Learned estimates of DFT results for known or invented materials (not calculations).

amorphous platinum-aluminum-chromium-boron (51 at.% Pt, 34 at.% Al, 8 at.% Cr and 7 at.% B) by ML-r2SCAN (remark: a learned potential made the glass; the modulus is about 15% above a fully relaxed glass's) -> Young's modulus 124 GPa
amorphous Fe73Ni18P4C5 by ML-r2SCAN (remark: a learned potential made the glass; the modulus is about 15% above a fully relaxed glass's) -> Young's modulus 143 GPa